Formula  Symmetry  Case  Functional  Ionisation energy [eV]
tetragonal SrMoO₄(101) slab  I4₁/amd, tetragonal  from the bulk band edges  ML-HSE06  6.84